Neural-network predictions for known or invented materials

* C14H14N2O (P-1, No. 2): ML-hybrid DFT (HSE06) predicted band gap 3.68 eV